Estimates, from a fitted model

# ML-estimated room-temperature resistivity [μΩ·cm]; ML-estimated melting point [K]; ML-estimated Debye characteristic temperature [K]
VZrTaNbC4 | 100 3099 680
PrRu2W2 | 54 2016 230
YbOs3B2 | 120 2479 318
LaCrAs3 | 140 1501 276
TaNiV2 | 160 1765 371
RuCoTe2 (P21/c) | 110 1222 239
Eu2Mg3As7Pt9 | 80 1383 211
EuPt6 | 31 2102 241
B2Mo2C | 30 2607 720
SrCr2In2 | 77 1284 234
Ti3Ge | 100 1851 375
ScC6 (P6/mmm, #191) | 42 1939 665
TbFe2B2C | 90 1924 507
GePdF | 44 892 263
Gd2Er2Si5NiPd2 | 75 1797 329
Fe4As3S | 350 1318 417